Predictions of a model fitted to DFT for known or invented materials:

Task: estimate the ML-r²SCAN shifted to the HSE06 gap+SOC result for InNaPo2 (No. 140).
Answer: birefringence in the long-wavelength limit 0.6

Task: estimate the ML-r²SCAN+U shifted to the HSE06 gap result for F7K3Mn (No. 127).
Answer: birefringence in the long-wavelength limit 0.005